Values estimated by a neural network for possibly hypothetical materials (not calculations)

[an ML model of a dielectric-dependent hybrid+SOC] β-(AlxGa1−x)2O3 (x = 0.125)/β-Al0.25In0.5Ga1.25O3 grown on β-Al1.5Ga0.5O3(010) (remark: this method failed a lab check): E_c(β-Al0.25In0.5Ga1.25O3) - E_c(β-Al0.25Ga1.75O3) = -0.68 eV
[ML-r2SCAN] a-HfO2/crystalline Al3W interface (remark: a learned potential made the glass; this method failed a lab check): effective work function of the metal on the dielectric = 3.66 eV
[ML-r²SCAN, quasi-harmonic to first order] Ga2HfTa3 (space group I4/mmm): mean linear thermal expansion coefficient at 300 K from r2SCAN = 7.4 10⁻⁶/K
[ML-r²SCAN+rVV10] 1L Bi2Te3 in contact with graphite: work of separation without relaxation = 0.26 J/m2
[ML-r2SCAN] amorphous Co76P19Zr5 (remark: a learned potential made the glass): formation energy relative to the pure elements = -0.18 eV per atom
[ML-r²SCAN+U and HSE06] VF2 (space group P42/mnm): static dielectric constant κ = 4.54
[ML-r²SCAN+U] Na3La8Mn2P3O24 (space group P-1): formation energy from the elements = -3.20 eV per atom
[ML-r²SCAN+rVV10 with HSE06 band edges] BaF2(111)/CoAl(110) interface: E_c − E_F at the interface = 3.04 eV